Learned estimates of DFT results for materials that may not exist

We ran ML-r2SCAN shifted to the HSE06 gap on ordered Rb₀.₅Na₀.₅Ge (Pc) and found that its absorption threshold for vertical transitions at α = 10 μm⁻¹ is 1.99 eV. When CaHf(PO₄)₂ (I4̄m2) is calculated with ML-r2SCAN shifted to the HSE06 gap, the absorption threshold for vertical transitions at α = 10 μm⁻¹ is 7.59 eV.